Properties predicted by machine learning:

1. tetragonal Ge3Bi11Sb9RhSe3 [P-4, tetragonal]: ML-PBEsol modulus of elasticity 43.9 GPa
2. triclinic SrBa2F6 [P-1, triclinic]: ML-r2SCAN+rVV10 modulus of elasticity 74 GPa
3. YRh2Si2 [I4/mmm]: ML-r2SCAN modulus of elasticity 248 GPa
4. hexagonal BaTa4V6Co12Pd4 [P63/mmc, hexagonal]: ML-r2SCAN+rVV10 modulus of elasticity 175 GPa
5. La2Rh3CuP4 [P-4m2]: ML-r2SCAN modulus of elasticity 164 GPa
6. orthorhombic GaIr2O6 [Cmmm, orthorhombic]: ML-r2SCAN modulus of elasticity 263 GPa
7. hexagonal W3ReC4 [P-6m2, hexagonal]: ML-r2SCAN modulus of elasticity 593 GPa
8. trigonal SrPdCuFe2 [P-3, trigonal]: ML-r2SCAN modulus of elasticity 80 GPa
9. cubic ScSi6N8 [Fm-3m, cubic]: ML-r2SCAN modulus of elasticity 386 GPa
10. orthorhombic NiAsPt2 [Amm2, orthorhombic]: ML-r2SCAN modulus of elasticity 98 GPa
11. InSnSe2 [P21/c]: ML-r2SCAN+rVV10 modulus of elasticity 34.2 GPa
12. monoclinic Ca2Pt2Fe3Ge [Pm, monoclinic]: ML-r2SCAN modulus of elasticity 89 GPa
13. Zr3Zn2Al [P4/mmm]: ML-r2SCAN modulus of elasticity 102 GPa
14. orthorhombic Ba5Sb2S [Cmcm, orthorhombic]: ML-r2SCAN+rVV10 modulus of elasticity 32.2 GPa
15. cubic Ba3Ca28Al14O9 [Fm-3m, cubic]: ML-r2SCAN+rVV10 modulus of elasticity 90 GPa
16. hexagonal LaCuIn [P-62m, hexagonal]: ML-r2SCAN+rVV10 modulus of elasticity 80 GPa
17. tetragonal Mg2Pt2F5 [P4/mmm, tetragonal]: ML-PBEsol modulus of elasticity 102 GPa
18. Ac2Ag3Al5 [P4mm]: ML-PBEsol modulus of elasticity 95 GPa
19. RbPaSe2S [P4/mmm]: ML-r2SCAN+rVV10 modulus of elasticity 66 GPa
20. IrMnAl2 [R-3m]: ML-r2SCAN modulus of elasticity 200 GPa
21. orthorhombic Sr2Ir2Cu [Immm, orthorhombic]: ML-r2SCAN modulus of elasticity 98 GPa
22. tetragonal Ca3Y2O5Cl2 [I4/mmm, tetragonal]: ML-r2SCAN modulus of elasticity 86 GPa
23. triclinic Pb2In2CoTi3O12 [P1, triclinic]: ML-r2SCAN+U modulus of elasticity 142 GPa
24. tetragonal Pd9PtRu2 [P4/mmm, tetragonal]: ML-r2SCAN modulus of elasticity 193 GPa